Machine-learning estimates, not calculations

compound; space group; case; method; remark; result
zinc-blende InP; -; B_In substitutional defect in the first coordination shell of Ga occupying one P site; ML-predicted HSE06; -; binding energy (attraction positive) for B_In(0) + Ga_P(-1) → B_In–Ga_P(-1) 0.53 eV
h-BN; P63/mmc; Ca_B-B_i complex; ML-predicted HSE06; shallow levels aren't counted; energy of the +1/0 transition above the valence band top 2.42 eV
bixbyite Y2O3; -; Cl_O-Si_Y complex; ML-predicted HSE06; shallow levels aren't counted; energy of the -2/-3 transition below the conduction band bottom 0.1 eV
HfZrO4; Pc; nitrogen atom occupying an oxygen site next to an oxygen atom at an interstitial site, an ordered alloy; ML-predicted HSE06; -; charge-conserving binding energy for N_O(-1) + O_i(-2) → N_O–O_i(-3) -0.02 eV
beta-Si3N4; P63/m; C_N-In_Si pair; ML-estimated HSE06; -; reaction energy gain for C_N(0) + In_Si(-1) → C_N–In_Si(-1) -0.01 eV
zinc-blende GaAs; F-43m; Zr on the Ga site beside P at an As site; estimated HSE06; -; fixed-charge binding energy (q = +1) 0.05 eV
hexagonal La2O3; -; nearest-neighbour configuration of the Sn-on-La substitution and one Na atom in place of a host La atom; surrogate HSE06; -; complex binding energy, Na_La(-2) + Sn_La(-3) → Na_La–Sn_La(-5) -0.51 eV
wurtzite ZnO; -; Cu on Zn's site next to Te on O's site; ML-HSE06; shallow levels aren't counted; (+1/0) level measured from the valence band maximum 0.79 eV
4H-SiC; -; H in an interstitial position complexed with vanadium in an interstitial position; ML-estimated HSE06; shallow levels aren't counted; ε(1+/2+) − E_v 1.02 eV
LiTaO3; -; diffusing Si interstitials [0], rhombohedral; ML-estimated r2SCAN; -; migration barrier 0.96 eV
HfO2; -; +1 state of the In interstitial, monoclinic; ML-HSE06; -; hopping barrier for long-range diffusion 2.18 eV
hafnon, HfSiO4; -; extra Hf atom between lattice sites as a nearest neighbour of the Sc_Si substitutional defect; ML-estimated HSE06; shallow levels aren't counted; transition level above valence band (-1/-2) 6.64 eV
w-AlN; -; As occupying one N site as a nearest neighbour of Hf occupying one Al site; ML-estimated HSE06; shallow levels aren't counted; position of the +3/+2 level above the VBM 0.28 eV
SiGe, ordered as zinc blende (the real alloy is random); -; O on the Si site next to a vacant Ge site; ML-predicted HSE06; -; reaction energy gain for O_Si(+1) + v_Ge(0) → O_Si–v_Ge(+1) 2.33 eV
rock-salt MgO; -; P on the O sublattice immediately neighbouring Ti substituting for Mg; ML-predicted HSE06; -; binding energy of the neutral pair 3.46 eV
Cu2O; -; S atom at an interstitial site in the 0 charge state, cuprite; surrogate r2SCAN; -; activation energy for migration 0.6 eV
monoclinic ZrO2; P21/c; interstitial H beside Zn on the Zr site; ML-HSE06; -; binding energy with the Fermi level at the conduction band's bottom -0.1 eV
bulk 2H-WSe2; -; Sr_W-Be_i complex; ML-estimated HSE06; shallow levels aren't counted; charge transition level (0/-1) below the conduction band minimum 0.58 eV
tetragonal SrTiO3; -; substitutional Cl on the O sublattice paired with Lu replacing a Ti atom; ML-predicted HSE06; -; energy lowering upon pairing, Cl_O(+1) + Lu_Ti(-1) → Cl_O–Lu_Ti(0) -0.11 eV
diamond cubic Si; Fd-3m; Zn substituting for Si and substitutional Mg on the Si site on neighbouring sites; estimated HSE06; shallow levels aren't counted; 0/-1 transition level relative to the CBM (downward) 0.7 eV
diamond-cubic Ge; Fd-3m; single Al atom replacing Ge as a nearest neighbour of Zn occupying one Ge site; ML-predicted HSE06; shallow levels aren't counted; thermodynamic charge transition level (-1/-2) from the valence band 0.28 eV
rutile SnO2; P42/mnm; chlorine replacing an oxygen atom paired with interstitial manganese; ML-estimated HSE06; -; stabilization energy of the pair in Cl_O(+1) + Mn_i(0) → Cl_O–Mn_i(+1) 0.07 eV
c-In2O3; -; first-neighbour pair formed by an extra O atom between lattice sites and one As atom in place of a host O atom; surrogate HSE06; shallow levels aren't counted; thermodynamic charge transition level (+3/+1) from the valence band 1.75 eV
zinc-blende GaSb; F-43m; Ga on Sb's site next to interstitial Cu; ML-estimated HSE06; -; binding energy (positive if they attract) (Fermi level at the conduction band's bottom) 0.79 eV
InGaZnO4; P2/m; calcium atom occupying an indium site next to sodium replacing an indium atom, an ordered alloy; ML-predicted HSE06; -; fixed-charge binding energy (q = -3) -0.78 eV
GaP; -; interstitial Y atom with charge +1, zinc-blende; ML-estimated HSE06; -; migration barrier 1.49 eV
BAs; -; interstitial N atom in the +3 charge state, zinc-blende; estimated HSE06; -; activation energy for migration 1.79 eV
ZrSiO4; I41/amd; single K atom replacing Si in the first coordination shell of one Sc atom in place of a host Zr atom; ML-HSE06; -; binding energy of the -3 complex -0.15 eV
rhombohedral LaAlO3; -; C-on-Al substitution and Mo substituting for La on neighbouring sites; surrogate HSE06; -; binding energy (positive if they attract) (C_Al(+1) + Mo_La(+1) → C_Al–Mo_La(+2)) 0.64 eV
Y3Al5O12; Ia-3d; Ta_i carrying total charge +5, garnet; ML-HSE06; -; rate-limiting migration barrier 1.72 eV
β-Ga2O3; -; Cu on Ga's site next to interstitial Mn; surrogate HSE06; -; stabilization energy of the pair in Cu_Ga(0) + Mn_i(+2) → Cu_Ga–Mn_i(+2) 1.74 eV
low quartz (SiO2); -; single Na atom replacing Si and the Li interstitial on neighbouring sites; surrogate HSE06; shallow levels aren't counted; charge transition level (+1/0) below the conduction band minimum 6.74 eV